# Output of a DFT surrogate for materials that may not exist (not calculations)

With ML-DFT (r2SCAN), we obtain for a dilute Pd dopant in cubic W (Pm-3n) a solution enthalpy referenced to the pure solute element of 0.66 eV.